Estimates from a network trained on simulations for real and hypothetical materials (not calculations).

When Ca₅H₁₃SbZn₃ [No. 141] is calculated with ML-r2SCAN, the E(VB) − E(VB−1) is 0.05 eV.
We ran ML-r2SCAN on CaO₃Ti [No. 194] and found that its E(VB) − E(VB−1) is 0.24 eV.
We ran ML-r²SCAN+rVV10 on Ag₂CdP₂S₆ [No. 15] and found that its E(VB) − E(VB−1) is 0.03 eV.
We ran ML-r2SCAN on B₃CsO₆Ra [No. 150] and found that its E(VB) − E(VB−1) is 0.01 eV.